Approximate values: calculated results with some random noise added.

Next is As in place of Si at the interface of GaP on Si(001) (1.69×10¹⁴ per cm²), where approximate HSE06 hybrid DFT puts the solute segregation energy ΔE$_{seg}$ referenced to a bulk-like site in Si at -0.15 eV.
The entry for Be on Ga's site next to C on As's site in CuAu-I ordered InGaAs2 (P-4m2, an ordered alloy) records the approximate HSE06 hybrid DFT E$_{bind}$ (neutral defects, energy cost of separating the pair) as -0.57 eV.
With approximate PBE0, the E$_{bind}$ (Hf$_\text{Y}$ (q = 0) + Zr$_\text{Y}$ (q = 0) -> (Hf$_\text{Y}$–Zr$_\text{Y}$) (q = 0), energy cost of separating the pair) for Hf on Y's site next to Zr on Y's site in cubic Y2O3 (Ia-3) is about 0.43 eV.
For a N-on-O antisite adjacent to a B atom occupying a Si lattice site (N$_\text{O}$–B$_\text{Si}$) in sinoite (disilicon dinitride oxide), the acceptor level (0/1−) above E$_{v}$ at the approximate PBE0 level of theory is about 2.2 eV.
Modelling HfS$_{2}$ monolayer in contact with IrTe$_{2}$ with approximate r2SCAN+rVV10, one finds that the unrelaxed work of adhesion is 0.3 J m-2.
The partitioning energy (bulk Ge minus bulk Si$_{0.25}$Ge$_{0.75}$) obtained with approximate HSE06 hybrid DFT for Sb in place of Ge or Si at the interface of Ge on Si0.25Ge0.75(001) (1.59×10¹⁴ per cm²) (remark: the alloy is an ordered stand-in) is about 0.22 eV.
